# Neural-network predictions

[ML-r2SCAN+rVV10] a-Y–P–O (24.1 at.% Y, 11.3 at.% P and 64.5 at.% O) (remark: a learned potential made the glass): formation energy = -3.47 eV/atom
[ML-r2SCAN+rVV10] a-Zr–Nb–Bi–O (14.2 at.% Zr, 10.2 at.% Nb, 8.6 at.% Bi and 66.9 at.% O) (remark: a learned potential made the glass): formation energy = -2.88 eV/atom
[ML-r2SCAN+rVV10] a-BN:H (38 at.% B, 47 at.% N and 15 at.% H, mass density 2.816 g cm⁻³) (remark: a learned potential made the glass): formation energy = -0.83 eV/atom
[ML-r2SCAN+rVV10] a-Si–Al–Y–O–N (19.2 at.% Si, 12 at.% Al, 6.4 at.% Y, 54.9 at.% O and 7.5 at.% N) (remark: a learned potential made the glass): formation energy = -2.94 eV/atom